Approximate values from a learned model for materials that may not exist:

SrMg2As2(10-11)/Cu2CdGeTe4(001) interface
functional: ML-r2SCAN+rVV10 with HSE06 band edges
valence band offset of SrMg2As2 with respect to Cu2CdGeTe4: 0.05 eV

Fm-3m SrF2(111) on I4/mmm Li2CN2(101)
functional: ML-r2SCAN+rVV10 with HSE06 band edges
valence band offset of SrF2 with respect to Li2CN2: -4.28 eV